These calculated values have been blurred a little, so none is exact

approximate HSE06 run on cubic BN, C_B-V_N pair (remark: C_B–v_N can rearrange into a lower defect; v_N can rearrange into a lower defect) finished: binding energy when E_F lies at the valence band's top = -1 eV
approximate HSE06 run on B4 ZnO, nearest-neighbour configuration of Al at a site normally held by Zn and the O vacancy finished: association energy for Al_Zn(+1) + v_O(+2) → Al_Zn–v_O(+3) = -1.06 eV
approximate HSE06 run on monoclinic ZrO2 in P21/c, Mg_Zr-F_i complex (remark: Mg_Zr–F_i can rearrange into a lower defect; F_i can rearrange into a lower defect) finished: binding energy with the Fermi level at the conduction band's bottom = -0.62 eV
approximate HSE06 run on β-Ga2O3 in C2/m, Al-on-Ga substitution in the first coordination shell of substitutional Zn on the Ga site finished: defect-pair binding energy for Al_Ga(0) + Zn_Ga(+1) → Al_Ga–Zn_Ga(+1) = -0.34 eV
approximate HSE06 run on rutile SnO2, O vacancy beside substitutional Ga on the Sn sublattice finished: binding energy (positive if they attract) (between neutral defects) = 2.78 eV
approximate r2SCAN run on CaF2 in Fm-3m, migration of interstitial O, fluorite-type, charge 0 finished: migration barrier (in all three dimensions) = 0.04 eV
approximate r2SCAN run on C54 TiSi2, B interstitial finished: rate-limiting migration barrier (along [1 1 0]) = 1.64 eV
approximate HSE06 run on zinc-blende GaAs, vacancy of As next to a vacancy of Ga finished: thermodynamic charge transition level (0/-2) from the valence band = 1.1 eV